compound & symmetry & system & functional & remark & result \\
\hline
a-As$_{32}$Ge$_{28}$Si$_{40}$ & - & - & ML-r²SCAN+rVV10 & a learned potential made the glass & density ρ 4.30 g/cm^3 \\
LuGaB$_{3}$Ru$_{4}$ & P4$_{2}$, No. 77 & (111) slab & ML-DFT-LDA & - & work function 4.67 eV \\
Ta5Re3 & Im-3m & - & ML-r2SCAN meta-GGA & - & estimated E$_{g}$ 0.00 eV \\
Sr impurity in Cu at T = 450 K & - & - & ML-r2SCAN meta-GGA & - & ΔG$_{seg}$ at grain boundaries -1.99 eV \\